- HfInGeBiF14 in P-1: ML-hybrid DFT (HSE06) estimated minimum vertical gap between the valence and conduction bands 6.8 eV
- BaTiSiO<sub>5</sub> in C2/c: ML-hybrid DFT (HSE06) estimated minimum vertical gap between the valence and conduction bands 4.3 eV